Task: estimate the ML-r2SCAN+U result for BiNaO$_{2}$(001) (P4/nmm).
Answer: ionisation energy 4.14 eV